Machine-learning estimates, not calculations

compound & functional & remark & interface separation energy [J/m²] \\
\hline
hexagonal Zr(0001)/cubic Fe$_3$Si(100) stack & ML-r²SCAN+rVV10 & - & 4.06 \\
P4/mmm TiAl(110) on C2/m Pt3Si(11-1) & ML-r²SCAN+rVV10 & - & 4.28 \\
cubic ZrRu(110)/tetragonal Pt$_2$Si(101) stack & ML-r²SCAN+rVV10 & - & 3.53 \\
Pm-3m Ni3Si(100) on P4/nmm BiOCl(001) & ML-r²SCAN+rVV10 & this method failed a lab check: work of separation & 0.94 \\